compound, method, remark, tensile modulus [GPa]
"amorphous Sn–Al–Mg–O (18.7 at.% Sn, 9.9 at.% Al, 9.5 at.% Mg and 61.8 at.% O)", ML-r²SCAN+rVV10, a learned potential made the glass, 137
amorphous SiTeSe (atomic ratio Si:Te:Se = 28:15:57), ML-r²SCAN+rVV10, a learned potential made the glass, 12.4